Surrogate-model predictions for materials that may not exist:

AlRb2Cl5 (Cmcm); ML-r2SCAN; ε(0) 6.06
Sc2Ti (I4/mcm), (211) surface plane; ML-r2SCAN; surface energy 1.39 J m⁻²
Y3Ge2Al3 (Cmcm), (010) surface plane; ML-r2SCAN; E_vac − EF 3.04 eV
Pt6Co3Al18NbMn6 (P-3m1); ML-r2SCAN; heat of formation -0.67 eV atom⁻¹
ordered CrAsSe0.5S3.5 (C2/m); ML-r²SCAN+rVV10; estimated electronic band gap 0.84 eV
VMnRb2S4 (Fddd); ML-HSE06; estimated electronic band gap 1.63 eV
K0.5Ag0.5TaO3/NaTa0.5Nb0.5O3 heterojunction on YScO3(001); an ML model of a dielectric-dependent hybrid + spin-orbit coupling (remark: this method failed a lab check); conduction band discontinuity ΔEc (positive if higher in NaTa0.5Nb0.5O3) -0.17 eV
CuAu (101) deposited on Ga-terminated Ti2GaC (0001); ML-r²SCAN+rVV10 (remark: this method failed a lab check); work of separation 2.70 J m⁻²